Machine-learning estimates, not calculations

[estimated HSE06] monoclinic HfO2 in P21/c, vacancy of Hf next to interstitial Cu: binding energy for v_Hf (q = -4) + Cu_i (q = +1) → (v_Hf–Cu_i) (q = -3) (isolated defects minus complex) = 3.21 eV
[ML-estimated r2SCAN] 4H-silicon carbide, migration of the Mg interstitial, +2 charge state: migration barrier = 2.46 eV
[ML-HSE06] θ-aluminum oxide in #12, Y-vacancy pair (Y_Al–v_O) (remark: shallow levels aren't counted): (+2/0) level's depth below the conduction band minimum = 3.18 eV
[ML-predicted HSE06] monoclinic gallium(III) oxide, Sn-N pair (Sn_Ga–N_i) (remark: shallow levels aren't counted): (+2/+1) level relative to the valence band maximum = 1.91 eV